Estimated by a model fitted to DFT

film of Cmcm BaPd(010) on I4/mmm Gd2BiO2(101)
functional: surrogate r2SCAN+rVV10
ideal work of separation (W_sep): 1.04 J/m^2

film of Pbcn Mo2C(111) on P6/mmm YSi2(10-11)
functional: surrogate r2SCAN+rVV10
ideal work of separation (W_sep): 2.88 J/m^2

Ti(0001)–ZrSi(111) interface
functional: surrogate r2SCAN+rVV10
remark: this method has passed no lab check, and failed one on pairs that react
separation work: 3.98 J/m^2

Pm-3m ThRh3(100) on Fd-3m LuIr2(100)
functional: surrogate r2SCAN+rVV10
ideal work of separation (W_sep): 4.46 J/m^2

film of P6/mmm ThNi2(10-11) on P6_3/mmc Os(10-11)
functional: surrogate r2SCAN+rVV10
ideal work of separation (W_sep): 4.74 J/m^2

P63/m Nb3S4(10-10) on Cmcm SrSn(111)
functional: surrogate r2SCAN+rVV10
ideal work of separation (W_sep): 1.24 J/m^2

film of Pnma TiB(101) on Pm-3m YbIn(110)
functional: surrogate r2SCAN+rVV10
ideal work of separation (W_sep): 2.67 J/m^2

film of Pm-3m RuAl(100) on Im-3m K(100)
functional: surrogate r2SCAN+rVV10
ideal work of separation (W_sep): 1.43 J/m^2

film of P2_1/c LaVO4(001) on P-6m2 GaSe(0001)
functional: surrogate r2SCAN+rVV10
ideal work of separation (W_sep): 0.27 J/m^2

film of Fm-3m ScS(100) on Pm-3m TbMg(110)
functional: surrogate r2SCAN+rVV10
ideal work of separation (W_sep): 1.42 J/m^2

film of P-4m2 AlInAs2(100) [zincblende (110)] on I-42d CuInSe2(101)
functional: surrogate r2SCAN+rVV10
ideal work of separation (W_sep): 0.8 J/m^2

P4/mmm CoPt(101) on P63/mmc LiO(0001)
functional: surrogate r2SCAN+rVV10
remark: this method failed a lab check: work of separation
ideal work of separation (W_sep): 0.96 J/m^2

film of Fm-3m TaC(100) on P6/mmm FeSn(0001)
functional: surrogate r2SCAN+rVV10
ideal work of separation (W_sep): 2.98 J/m^2

film of Fm-3m TiC(100) on I4/mmm Ba2HfS4(001)
functional: surrogate r2SCAN+rVV10
remark: this method failed a lab check: work of separation
ideal work of separation (W_sep): 0.58 J/m^2

film of C2/m Ta2Te3(20-1) on R-3m CaCN2(01-12)
functional: surrogate r2SCAN+rVV10
remark: this method failed a lab check: work of separation
ideal work of separation (W_sep): 0.31 J/m^2

film of P-6m2 WN(10-12) on P6_3/mmc MoSe2(0001)
functional: surrogate r2SCAN+rVV10
remark: this method failed a lab check: work of separation
ideal work of separation (W_sep): 1.25 J/m^2

film of P6/mmm ScB2(11-20) on I4_1md TaP(103)
functional: surrogate r2SCAN+rVV10
ideal work of separation (W_sep): 2.81 J/m^2

film of Pm-3m TbHg(111) on I4/mcm W2B(101)
functional: surrogate r2SCAN+rVV10
ideal work of separation (W_sep): 3.52 J/m^2

film of Pm-3m LaZn(110) on R-3m Bi(01-12)
functional: surrogate r2SCAN+rVV10
ideal work of separation (W_sep): 1.6 J/m^2

film of Ccce AuSn4(001) on P6_3/mmc Sr(0001)
functional: surrogate r2SCAN+rVV10
ideal work of separation (W_sep): 1.69 J/m^2

P42/mnm TaO2(110) on Im-3m Cr(100)
functional: surrogate r2SCAN+rVV10
ideal work of separation (W_sep): 2.27 J/m^2

film of P6_3/mmc Ti3Al(0001) on Amm2 BaTiO3(100)
functional: surrogate r2SCAN+rVV10
remark: this method failed a lab check: work of separation
ideal work of separation (W_sep): 2.82 J/m^2

film of C2/m CoGe(100) on Pnma SrCaSi(100)
functional: surrogate r2SCAN+rVV10
remark: this method failed a lab check: work of separation
ideal work of separation (W_sep): 1.65 J/m^2

film of Fm-3m Pt(110) on F-43m SiC(110)
functional: surrogate r2SCAN+rVV10
remark: this method failed a lab check: work of separation
ideal work of separation (W_sep): 3.83 J/m^2

Pm-3m TiIr3(111) on P6/mmm LaCu2(0001)
functional: surrogate r2SCAN+rVV10
ideal work of separation (W_sep): 3.65 J/m^2

film of Fm-3m HfB12(100) on Fm-3m RbI(100)
functional: surrogate r2SCAN+rVV10
remark: this method failed a lab check: work of separation
ideal work of separation (W_sep): 0.65 J/m^2

film of Pm-3m SrHg(100) on P4/nmm PaAs2(001)
functional: surrogate r2SCAN+rVV10
ideal work of separation (W_sep): 1.45 J/m^2

Pnma Cr3C2(001) on R-3m Ba3P2O8(01-15)
functional: surrogate r2SCAN+rVV10
remark: this method failed a lab check: work of separation
ideal work of separation (W_sep): 1.21 J/m^2

film of P6_3/mmc Zr(10-10) on P2_1/c TaON(100)
functional: surrogate r2SCAN+rVV10
remark: this method failed a lab check: work of separation
ideal work of separation (W_sep): 3.13 J/m^2

film of Pa-3 CuS2(100) on P2_1/m ZrTe3(001)
functional: surrogate r2SCAN+rVV10
ideal work of separation (W_sep): 0.31 J/m^2

film of R-3m Y2C(0001) on R-3 MgPSe3(0001)
functional: surrogate r2SCAN+rVV10
remark: this method failed a lab check: work of separation
ideal work of separation (W_sep): 2.39 J/m^2

Fm-3m Pt(110) on Pm-3m ScAl3(100)
functional: surrogate r2SCAN+rVV10
ideal work of separation (W_sep): 5.55 J/m^2